| crystal | space group | system | functional | remark | result |
|---|---|---|---|---|---|
| Sr2TaN3 | C2/c | (010) surface | ML-DFT (r2SCAN) | - | IP 2.48 eV |
| NaHoSe2 | P2_12_12_1 | - | ML-DFT (r2SCAN) | without LO-TO splitting | maximum zone-center phonon frequency (no LO-TO splitting) 208 cm^-1 |
| monolayer antimonene on Pd(111) | - | - | ML-r2SCAN+rVV10 | - | work of adhesion W_adh for rigid separation 2.09 J/m2 |
| PtSn2 on AlP(001) | - | - | ML-DFT (r2SCAN) | - | specific interfacial energy 0.88 J/m2 |
| Na3NSeO3 | R3c | - | ML-DFT (r2SCAN) | - | electron effective mass 0.55 m_0 |
| Rh(001) coating on Ta2C(01−12) | - | - | ML-r2SCAN+rVV10 | this method failed a lab check | W_sep 5.06 J/m2 |
| Ta12BaS26 | P-1 | - | ML-hybrid DFT (HSE06) | - | estimated VBM–CBM gap 0.00 eV |
| Au(001) coating on ZnGa2O4(001) | - | - | ML-r2SCAN+rVV10 with HSE06 band edges | - | Schottky barrier height for electrons 1.55 eV |
| SiAs (silicon arsenide) | Pmm2 | - | ML-HSEsol | without LO-TO splitting | maximum zone-center phonon frequency (no LO-TO splitting) 526 cm^-1 |
| Mg9In4 | I4/m | (101) surface | ML-r2SCAN+rVV10 | - | vacuum work function 3.87 eV |
| AlTaO4 (aluminum tantalate) | I4_1md | nitrogen replacing oxygen | ML-hybrid DFT (HSE06) | further charges may be stable | acceptor level (−1/0) above Ev 1.57 eV |
| MnCdSe2 | Pmn2_1 | - | ML-r2SCAN and r2SCAN+rVV10 | - | electronic contribution to the dielectric constant 6.11 |
| AgLaCaS3 (11-1) surface | P2_1/c | - | ML-DFT (r2SCAN) | - | IP 5.17 eV |
| Gd4PdO7 | C2/m | - | ML-DFT (r2SCAN) | - | formation energy -3.19 eV per atom |
| EuMo6Se8 | R-3 | - | ML-DFT (r2SCAN) | - | shear modulus of elasticity 25.3 GPa |
| Gd3AlO6 | Cmc21 | O vacancy | ML-hybrid DFT (HSE06) | further charges may be stable | donor level (0/+1) above Ev 4.40 eV |
| IrRhHfMg | F-43m | - | ML-DFT (r2SCAN) | - | formation energy -0.91 eV per atom |
| Al3Pt20B6 | Fm-3m | - | ML-DFT (r2SCAN) | - | bulk modulus B 251 GPa |
| β-AlxIn1−xGaO3 (x = 0.75)/β-Al0.75In0.5Ga0.75O3 heterojunction, coherently strained to (001)-oriented β-Al0.75Ga1.25O3 | - | - | an ML model of a dielectric-dependent hybrid with spin–orbit coupling | this method failed a lab check | conduction-band edge of β-Al0.75In0.5Ga0.75O3 above that of β-Al0.75In0.25GaO3 -0.44 eV |
| (Ga2O3)0.282(ZnO)0.397(HfO2)0.321 glass | - | - | ML-r2SCAN+rVV10 | a learned potential made the glass | formation energy per atom (E_form) -2.39 eV per atom |
| La2Mo3O12 (lanthanum(III) molybdate) | P-42_1m | at 300 K | ML-DFT (r2SCAN) | - | phonon thermal conductivity of the isotopically pure crystal 1.09 W m-1 K-1 |
| Ga3CrTiLa3N3 | R-3m | - | ML-DFT (r2SCAN) | - | estimated VBM–CBM gap 0.00 eV |
| WN on top of GaSb(110) | - | - | ML-r2SCAN with HSE06 band edges | this method failed a lab check | Schottky barrier height for electrons 0.22 eV |
| Sn7Bi8BaSe20 | P3m1 | - | ML-r2SCAN+rVV10 | - | formation energy -0.54 eV per atom |